Output of a DFT surrogate for possibly hypothetical materials (not first-principles results)

Formula  Symmetry  Method  Transverse sound speed [km/s]
TiCuAuZn  I4̄m2  ML-r2SCAN  1.9
Y₁₂ZrIn₁₀Ru₂  P2  ML-r2SCAN  2.2
RbGeF₆  P1̄  ML-r2SCAN  1.6
ScTaC₂  I422  ML-r2SCAN  4.4
Ba3ZrAu4  Pca21  ML-r2SCAN  1.3
Zn2Ge3O8  P4332  ML-r2SCAN  3.4
BaIrH₅  Pna2₁  ML-r2SCAN  1.7
ordered AgTe₁.₅S₀.₅  Cc  ML-r2SCAN+rVV10  1.4
BaMgZn₂  R3̄m  ML-r2SCAN  1.8
Ca₃Ni₂O₅  Immm  ML-r2SCAN+U  4.3
Sr2BiInSe5  Cmc21  ML-r2SCAN+rVV10  2.0
Ba₂₂Mg₂₃Al₃Ga₇  P2₁/m  ML-r2SCAN  1.9
Sc₄RuCu₂Al  R3̄m  ML-r2SCAN  3.0
MgCrRu₂  Fm3̄m  ML-r2SCAN  3.4
FeSnAsO6  P42nm  ML-r2SCAN+U  4.3
BaZn₄Ge₃  P4/mmm  ML-r2SCAN  2.4
Ca₂LaTaO₆  C2/m  ML-r2SCAN  3.2
ordered NiSi₀.₅Sn₀.₅  C2/m  ML-r2SCAN  2.9
Ba₄P₂O  I4mm  ML-r2SCAN+rVV10  2.1
Sr₈Bi₅As  I4̄  ML-r2SCAN+rVV10  1.6
Ta4Co3Ni  Pmm2  ML-r2SCAN  2.3
Mg3BeS4  Pmn21  ML-r2SCAN  3.6
SrYNiAsPPd  P6̄2m  ML-r2SCAN  2.7
Ba₂Zn₂Nb₃C₅  C2/m  ML-r2SCAN  2.9